All values below are estimates from a machine-learned model of what the named method would give, not calculations or measurements. Some random noise has been added.

For the Cr–Li complex (Cr_Si–Li_i) in zinc-blende GeSi (alloy with ordered site occupancy), the estimated HSE06 hybrid DFT binding energy (neutral defects, > 0 is attractive) is 1.3 eV.
The estimated HSE06 hybrid DFT value of the complex binding energy (neutral pair from neutral constituents, isolated defects minus complex) for a Ru$_{i}$-Bi$_{Ge}$ pair in Ge is about 0.02 eV.
Estimated r2SCAN meta-GGA predicts the work of separation for ZrC(110) coated with Cu(001), with F at a coverage of 0.29 ML at the boundary (remark: not checked against measurements) to be 1.7 J/m^2.
Estimated r2SCAN meta-GGA puts the film-substrate work of separation (including relaxation, with the impurity remaining on the surface where it is more stable) for Rh(001) in contact with BaWO4(001) across an interface containing 0.33 ML of C (remark: not checked against measurements) at about 0.37 J/m^2.
Estimated HSE06 hybrid DFT | the complex formed by Zn at an interstitial site and O at an interstitial site in α-Ge | Eb (neutral pair from neutral constituents, positive if bound) | 0.64 eV
The predicted E_bind (> 0 is attractive) for neutral pair from neutral constituents for the complex formed by substitutional niobium on the silicon site and substitutional phosphorus on the silicon site in zinc blende SiGe (an ordered alloy), using estimated HSE06 hybrid DFT, is 0.5 eV.
Result for the ruthenium–fluorine complex (Ru_i–F_Si) in diamond cubic elemental silicon, estimated HSE06 hybrid DFT level, complex binding energy for neutral defects (positive means attraction): 2.5 eV.
For a system consisting of an interface between YRh2 (relaxed from COD 1537870) and Si(001) containing a single N atom replacing Si (remark: an idealized interface), the estimated r2SCAN meta-GGA segregation energy (dopant energy at the best interface site minus that inside the semiconductor) is -2.3 eV.
The estimated HSE06 hybrid DFT value of the Eb (positive if bound) for neutral pair from neutral constituents for the Ru_i–S_O pair in cassiterite (SnO2) is 0.9 eV.
Modelling Cr on Si(001) with one Al atom in an interstitial position at the interface (remark: an idealized interface) with estimated r2SCAN meta-GGA, one finds that the bulk-to-interface segregation energy is -3.6 eV.
Property: pair binding energy (neutral defects, energy released on pairing); system: the complex formed by sulfur substituting for oxygen and an oxygen interstitial in α-tin monoxide; estimated HSE06 hybrid DFT value: about 0.0 eV.
As for a substitutional Mg atom where MoNi4 (relaxed from COD 1523776) meets Si(111) (remark: an idealized interface), the dopant segregation energy (positive if the dopant prefers the semiconductor interior to every interface site) with estimated r2SCAN meta-GGA comes out at -2.73 eV.
For a pair made of Si substituting for Se and the H interstitial in ZnSe, the binding energy (positive if they attract) (between neutral defects) at the estimated HSE06 hybrid DFT level of theory is about 3.1 eV.
Next is Fe_{Sc}–Va_{O} in cubic Sc2O3, where estimated HSE06 hybrid DFT puts the binding energy E_b (neutral pair from neutral constituents, positive = bound) at 1.4 eV.
Within the estimated r2SCAN meta-GGA approximation, the dopant segregation energy (positive if the dopant prefers the semiconductor interior to every interface site) for B at an interstitial site at the interface of Cr on Si(111) (remark: an idealized interface) takes the value about -3.0 eV.
If estimated r2SCAN meta-GGA is used for the In(101)-on-ScB2(10-11) interface carrying Cl at 1 monolayer coverage (remark: not checked against measurements), the resulting relaxed interfacial work of separation is about 0.39 J/m^2.
